Estimates for ideal, clean interfaces

| compound | method | W_sep [J m-2] |
|---|---|---|
| I4mm BaSrTi2O6(100) [perovskite (110)] on Pnma Sb2S3(100) | ML-estimated r2SCAN+rVV10 | 0.42 |